{"formula": "LuBi3O6", "sg": "P2/c", "xc": "ML-r²SCAN", "modulus of rigidity (G) [GPa]": 30}
{"formula": "Gd2Hf2Ga8Co2W", "sg": "#119", "xc": "ML-r²SCAN", "modulus of rigidity (G) [GPa]": 73}
{"formula": "Cr13Co18Sb3P6", "sg": "P-31m", "xc": "ML-r²SCAN", "modulus of rigidity (G) [GPa]": 103}
{"formula": "Sr6NiRh", "sg": "#139", "xc": "ML-r2SCAN+rVV10", "modulus of rigidity (G) [GPa]": 12}
{"formula": "Ca2SnP6", "sg": "#12", "xc": "ML-r2SCAN+rVV10", "modulus of rigidity (G) [GPa]": 31}
{"formula": "SrMn2Sn2", "sg": "#164", "xc": "ML-r2SCAN+rVV10", "modulus of rigidity (G) [GPa]": 29}
{"formula": "Nb5As3", "sg": "Pnma", "xc": "ML-r²SCAN", "modulus of rigidity (G) [GPa]": 78}
{"formula": "TiMn3Rh4", "sg": "#47", "xc": "ML-r²SCAN", "modulus of rigidity (G) [GPa]": 89}
{"formula": "Mg3Zr6Sc3CuAg9", "sg": "P4/mmm", "xc": "ML-r²SCAN", "modulus of rigidity (G) [GPa]": 36}
{"formula": "Zr3ScFeCu4Pd11", "sg": "#2", "xc": "ML-r²SCAN", "modulus of rigidity (G) [GPa]": 58}
{"formula": "Zn8RuSn2", "sg": "#71", "xc": "ML-r²SCAN", "modulus of rigidity (G) [GPa]": 27}
{"formula": "Sc3Ni2In3", "sg": "#189", "xc": "ML-r²SCAN", "modulus of rigidity (G) [GPa]": 46}
{"formula": "In5Ga7", "sg": "#1", "xc": "ML-r²SCAN", "modulus of rigidity (G) [GPa]": 10}
{"formula": "Pt4Pd2Al3", "sg": "#12", "xc": "ML-r²SCAN", "modulus of rigidity (G) [GPa]": 62}
{"formula": "HfV2Fe2B11", "sg": "#62", "xc": "ML-r²SCAN", "modulus of rigidity (G) [GPa]": 221}
{"formula": "Ti2Si", "sg": "#62", "xc": "ML-r²SCAN", "modulus of rigidity (G) [GPa]": 78}